Values estimated by a neural network for possibly hypothetical materials (not simulated directly).

Crystal; Space group; Functional; Electron band mass [mₑ]
LaCuPI; R-3m; ML-r2SCAN+rVV10; 0.8
C2H6MnO6S; Fddd; ML-r2SCAN+U; 4
Si30H26MnN4O4S2; P-1; ML-r2SCAN+rVV10; 3
Ca8CrGe7O24; P-1; ML-r²SCAN; 6
CsSnSbF6; P3; ML-r²SCAN; 1.3
Bi2B3Br3; I4/mcm; ML-r2SCAN+rVV10; 0.5
BaCa3V4Cu8O22; P-1; ML-r²SCAN; 13
SrPb3Se4; I4/m; ML-r2SCAN, without spin-orbit coupling, over all directions; 0.23
NaAtO2F2; Cmcm; ML-r²SCAN; 1.3
GeSiS; P-1; ML-r2SCAN+rVV10; 0.3
Cd4PoSe3; P-43m; ML-r2SCAN+rVV10; 0.07
BaMn2Tl4SnF12; P-3m1; ML-r²SCAN; 0.6